# Approximate values from a learned model for materials that may not exist (not first-principles results)

ML-r2SCAN+rVV10 run on NaSi9H7O7 (P4212) finished: hole effective mass m_h* = 2.8 m_e
ML-r2SCAN run on CaLa2MnS5 (I4/mcm) finished: formation energy per atom = -2.1 eV atom⁻¹
ML-r2SCAN+rVV10 run on Sc₆CoSb₂(213̄1) surface (P6̄2m, #189) finished: surface energy per unit area = 1.3 J m⁻²
ML-r2SCAN+rVV10 run on amorphous Hf₀.₄₅Ti₀.₄₂Zr₀.₁₃O₂ (remark: a learned potential made the glass) finished: elastic modulus (E) = 137 GPa
ML-r2SCAN with hybrid band edges run on a-Si₂Ta₂O₉/AlGaAs₂ (remark: a learned potential made the glass; this method failed a lab check) finished: CBM of Si₂Ta₂O₉ relative to AlGaAs₂ = 0.8 eV
ML-r2SCAN with HSE06's shift run on amorphous Mg62Ti38 oxide (remark: a learned potential made the glass; this method failed a lab check) finished: predicted E_Tauc = 4.4 eV
ML-r2SCAN+rVV10 run on ZnV₂O₆(001)/ZnO(101̄0) junction (remark: this method failed a lab check) finished: W_sep = 1.1 J m⁻²
ML-HSE06 run on SnBO₃ (Pbam, #55) finished: predicted band-gap energy = 3.8 eV